Compound  Space group  Method  ΔE to next CB [eV]
BeZnTeSe  C2/c  ML-r2SCAN+rVV10  0.16
C7H13TaN6  I2_12_12_1  ML-r2SCAN+rVV10  0.02
RbLiSe5  Cm  ML-r2SCAN+rVV10  0.64
CuOCl  R-3  ML-DFT-r2SCAN  0.05
NaCa2V2AgO8  Pmc2_1  ML-DFT-r2SCAN  0.00
Y3Sc9O8F20  I-4  ML-DFT-r2SCAN  0.03
Rb2ZnBiH  P2_1/m  ML-r2SCAN+rVV10  0.22
C38H20S4O2  P-1  ML-r2SCAN+rVV10  0.22
HfAs2S7  Fddd  ML-r2SCAN+rVV10  0.04
C14H28Y2O4  P-1  ML-r2SCAN+rVV10  0.10
Ge4H7N8LiO3  R-3m  ML-r2SCAN+rVV10  0.96
RbAgCl2  Cmcm  ML-r2SCAN+rVV10  1.73